Estimated by a model fitted to DFT

ML-predicted HSE06 hybrid DFT run on o-HfO2 (Pca21, #29), W at the Hf position next to interstitial Fe (remark: shallow levels aren't counted) finished: Ec − ε(-2/-3) = 1.04 eV
surrogate HSE06 hybrid DFT run on 4H-CSi, Pd at the Si position next to interstitial Mn (remark: shallow levels aren't counted) finished: Ec − ε(+1/0) = 1.85 eV